Estimated by a model fitted to DFT

1. monoclinic HfO2 (P21/c), substitutional Hf on the O site next to Se substituting for O: ML-estimated HSE06 energy lowering upon pairing, Hf_O(+6) + Se_O(0) → Hf_O–Se_O(+6) 1.32 eV
2. c-BN, substitutional Br on the N site next to Ni occupying one B site: estimated HSE06 neutral binding energy 6.48 eV
3. tetragonal SrTiO3 (I4/mcm), silicon in place of one titanium atom paired with tin in place of one strontium atom: surrogate HSE06 binding energy of the pair in charge state +2 0.09 eV
4. InGaZnO4 (P2/m), Ge_Ga-P_In complex, an ordered alloy: estimated HSE06 fixed-charge binding energy (q = +3) -0.46 eV
5. hexagonal La2O3, Zr on the La sublattice paired with substitutional Li on the La site at nearest-neighbour distance: ML-estimated HSE06 neutral complex dissociation energy 3.83 eV
6. zircon, ZrSiO4, Na at an interstitial site next to an extra Na atom between lattice sites: ML-estimated HSE06 binding energy (Fermi level at mid-gap) -0.17 eV
7. HfZrO4 (Pc), In_Hf-Re_Zr complex, an ordered alloy: estimated HSE06 pair binding energy at total charge -4 -0.25 eV
8. hafnon (HfSiO4), complex of a Be_Hf substitution and substitutional lanthanum on the hafnium sublattice: surrogate HSE06 binding energy (attraction positive) for Be_Hf(+1) + La_Hf(0) → Be_Hf–La_Hf(+1) 1.36 eV
9. rutile SnO2 (P42/mnm), Ga_Sn-Zr_Sn complex: surrogate HSE06 binding energy in the neutral charge state 0.28 eV
10. anatase TiO2 (I41/amd), Cu on Ti's site next to Fe on Ti's site: ML-estimated HSE06 energy released by the reaction Cu_Ti(-3) + Fe_Ti(-1) → Cu_Ti–Fe_Ti(-4) -0.21 eV
11. wurtzite GaN, Sb substituting for Ga and O on the N sublattice side by side: ML-estimated HSE06 binding energy for all-neutral constituents 0.54 eV
12. monoclinic ZrO2, Sb_Zr substitutional defect and a single Sr atom replacing Zr side by side: estimated HSE06 binding energy for E_F pinned at the conduction band's bottom -0.16 eV